Surrogate-model predictions

| formula | method | remark | work of separation [J/m²] |
|---|---|---|---|
| tetragonal Mo$_{5}$Si$_{3}$ (101)/TiSi$_{2}$ (001) [Fddd] interface | ML-estimated r²SCAN+rVV10 | - | 3.85 |
| Pm-3m Ni3Si(110) on R-3 ZnPtF6(01-12) | ML-estimated r²SCAN+rVV10 | this method failed a lab check: work of separation | 1.47 |
| orthorhombic Nb$_{2}$B$_{3}$ (010)/orthorhombic YGe (010) interface | ML-estimated r²SCAN+rVV10 | - | 3.03 |
| Fm-3m SrPo(100) on Fm-3m BaO(100) | ML-estimated r²SCAN+rVV10 | - | 0.49 |
| Be (0001)–δ-MoN-structured MoN (10−10) interface | ML-estimated r²SCAN+rVV10 | this method has passed no lab check, and failed one on pairs that react | 2.66 |
| Pm-3m TmTl(110) on P63/mmc Zr2InN(10-10) | ML-estimated r²SCAN+rVV10 | - | 1.6 |
| TiO$_{2}$ (101) [I4$_{1}$/amd]/cubic AlP (111)A interface | ML-estimated r²SCAN+rVV10 | - | 1.16 |
| tetragonal FePt (001)/cubic CaSe (100) interface | ML-estimated r²SCAN+rVV10 | this method failed a lab check: work of separation | 1.3 |
| P63/mmc Cd(0001) on Fm-3m HfO2(111) | ML-estimated r²SCAN+rVV10 | this method failed a lab check: work of separation | 0.53 |
| hexagonal LaCu$_{2}$ (0001)/cubic TiIr$_{3}$ (110) interface | ML-estimated r²SCAN+rVV10 | - | 4.28 |
| P-62m TaN(10-10) on F-43m AlP(111)A | ML-estimated r²SCAN+rVV10 | this method failed a lab check: work of separation | 2.66 |
| tetragonal Pt$_{2}$Si (112)/cubic LaPt$_{2}$ (100) interface | ML-estimated r²SCAN+rVV10 | - | 3.22 |